ML estimates for known or invented materials (not simulated directly).

According to ML-r2SCAN+rVV10 shifted to the HSE06 gap, Bi1 Cl6 Cs1 Sn1 (P312) has an onset of direct absorption at 1 per μm of 4.01 eV. At the ML-r2SCAN shifted to the HSE06 gap level, K2Cr4O13 (potassium tetrachromate) (P21/c) shows an onset of direct absorption at 1 per μm of 3.56 eV. At the ML-r2SCAN+rVV10 shifted to the HSE06 gap level, As1 Cl8 N3 Ra6 Sr4 (P4) shows an onset of direct absorption at 1 per μm of 2.34 eV. At the ML-r2SCAN+U shifted to the HSE06 gap level, LiCrF6 (R-3) shows an onset of direct absorption at 1 per μm of 2.72 eV. At the ML-r2SCAN+rVV10 shifted to the HSE06 gap level, As1 Au4 Ba2 La3 Te6 (P-1) shows an onset of direct absorption at 1 per μm of 1.47 eV. According to ML-r2SCAN shifted to the HSE06 gap, F2 Ho2 O1 S1 (P63/m) has an onset of direct absorption at 1 per μm of 4.53 eV. At the ML-r2SCAN+rVV10 shifted to the HSE06 gap level, Br5 Cl7 Rb8 Zn2 (P2/m) shows an onset of direct absorption at 1 per μm of 5.32 eV. At the ML-r2SCAN+rVV10 shifted to the HSE06 gap level, C40H24CuN6O6 (P-1) shows an onset of direct absorption at 1 per μm of 3.46 eV.